Estimated by a model fitted to DFT

At the ML-HSE level, a pair made of Fe replacing Zr and Li replacing Zr in zirconium silicate (I41/amd) (remark: shallow levels aren't counted) shows a (-/2-) level relative to the valence band maximum of 1.51 eV. According to ML-predicted HSE, Hf on O's site next to interstitial Cu in monoclinic HfO2 (P21/c) has an Eb for Hf_O (q = +6) + Cu_i (q = +2) -> (Hf_O–Cu_i) (q = +8) (isolated defects minus complex) of -1.8 eV. At the estimated HSE level, a pair made of Sn replacing Si and N in an interstitial position in 4H-silicon carbide shows an Eb for Sn_Si (q = 0) + N_i (q = 0) -> (Sn_Si–N_i) (q = 0) (isolated defects minus complex) of -0.21 eV. At the ML-HSE level, a pair made of W replacing Ga and Zr replacing Ga in zincblende gallium phosphide (remark: shallow levels aren't counted) shows a (0/-) level relative to the valence band maximum of 2.04 eV. At the ML-HSE level, a pair made of a Zr vacancy and N in an interstitial position in ordered Hf0.5Zr0.5O2 (Pc) (an ordered alloy) shows an Eb for neutral pair from neutral constituents (isolated defects minus complex) of 5.1 eV. At the ML-estimated HSE level, a pair made of Fe replacing Zr and Zn replacing Zr in baddeleyite (zirconia) (remark: shallow levels aren't counted) shows a (0/-) level relative to the valence band maximum of 1.21 eV. According to surrogate HSE, a pair made of Cl replacing O and Cu in an interstitial position in sapphire (alumina) has an Eb for Cl_O (q = +1) + Cu_i (q = +3) -> (Cl_O–Cu_i) (q = +4) (isolated defects minus complex) of -0.77 eV. At the ML-predicted HSE level, a pair made of Al replacing Ti and Sn replacing Ti in rutile titanium dioxide (P42/mnm) (remark: shallow levels aren't counted) shows a (+/-) level relative to the valence band maximum of 0.36 eV. According to ML-estimated HSE, a pair made of C replacing Ga and Zn replacing Ga in β-gallium oxide (remark: shallow levels aren't counted) has a (+/0) level relative to the valence band maximum of 1.08 eV. According to ML-estimated HSE, a pair made of F in an interstitial position and vanadium in an interstitial position in silicon-I (remark: shallow levels aren't counted) has a (+/0) level relative to the valence band maximum of 0.67 eV. At the ML-predicted HSE level, a pair made of Al replacing Ge and Lu replacing Ge in quartz-type germanium dioxide shows an Eb for Fermi level at the host's own trapped hole's level (isolated defects minus complex) of 0.86 eV. According to surrogate HSE, a pair made of F replacing O and Nb replacing In in IGZO (P2/m) (an ordered alloy) has an Eb for EF at midgap (isolated defects minus complex) of -0.61 eV. According to ML-HSE, a pair made of B replacing Y and Mo replacing Y in cubic yttrium oxide (remark: shallow levels aren't counted) has a (+/0) level relative to the valence band maximum of 4.07 eV. According to ML-predicted HSE, a pair made of P replacing Si and Sb replacing Si in beta-silicon nitride has an Eb for P_Si (q = +1) + Sb_Si (q = -1) -> (P_Si–Sb_Si) (q = 0) (isolated defects minus complex) of 1.19 eV. At the ML-estimated HSE level, a pair made of As on a lattice site and Fe on a lattice site in diamond (carbon) (remark: shallow levels aren't counted) shows a (0/-) level's depth below the conduction band minimum of 1.26 eV. At the ML-HSE level, a pair made of La replacing Mg and S replacing O in periclase (magnesium oxide) shows an Eb for La_Mg (q = +1) + S_O (q = 0) -> (La_Mg–S_O) (q = +1) (isolated defects minus complex) of 0.03 eV.